Estimates, from a fitted model

Columns: ML-estimated highest phonon frequency [cm⁻¹]; ML-estimated atomic volume [Å³]; ML-estimated total thermal conductivity [W/(cm K)]; ML-estimated Debye temperature [kelvin]; ML-estimated bulk modulus [gigapascals]
CsV2S0.9Se2.1 362, 24.7, 0.0129, 207, 34
Sr3MgTa2O9 851, 12.82, 0.0298, 453, 150
Ag2MnGeS4 395, 22.0, 0.0064, 229, 59
Rb2AgSbCl6 282, 30.0, 0.00460, 170, 25
Sr2YbNbAu4O12 762, 14.41, 0.0186, 285, 90
Si1.98Sn0.02Se3 (P-31c) 598, 25.7, 0.0260, 184, 22
Ca3Cu2SnTe2O10 737, 14.47, 0.0126, 339, 66
SmGaSn 201, 24.1, 0.126, 277, 64
HO2 3355, 10.24, 0.0301, 285, 10
SbFeMoO7 946, 13.57, 0.0404, 392, 90
NdCu0.9752Ag0.0848As2 211, 19.82, 0.136, 268, 90
Rb4Ga2O5 668, 18.73, 0.0153, 262, 49
TbB 676, 17.49, 0.211, 339, 80
Ge2Br2O 717, 25.9, 0.0105, 161, 15
Si0.95Sn0.05Te2 416, 32.6, 0.0178, 154, 18
K2SnH6 1641, 15.69, 0.0190, 264, 13
SrCuSe2 207, 23.4, 0.0367, 225, 51
TiFeBi0.24La0.76BaO6 765, 12.77, 0.0210, 423, 140
Rh2Si2O7 991, 10.53, 0.136, 586, 160
Mn0.17Fe0.83CO3 1467, 10.15, 0.0360, 495, 110
BaHo2Al2O7 765, 12.11, 0.0294, 516, 160
K3PO8 1024, 14.52, 0.0123, 314, 34
AgSe2Br 225, 26.5, 0.0050, 142, 23
Si6Ag7F31 847, 13.17, 0.0085, 247, 36
CsYS2 281, 28.8, 0.0226, 268, 46
Nb3SbTe5 253, 25.8, 0.0175, 221, 66
hexagonal Ta0.98Hf0.02N0.927 (P-6m2, hexagonal) 618, 10.81, 0.54, 561, 350
CeZnSbB3Pt9 544, 14.93, 0.118, 230, 180
Ba12Al14O33 898, 15.70, 0.0255, 377, 90
Ba2Ce3Si7 390, 24.5, 0.0147, 287, 58
BaGe2O5 935, 14.06, 0.0295, 394, 90
MgLa2O4 620, 13.77, 0.0331, 452, 130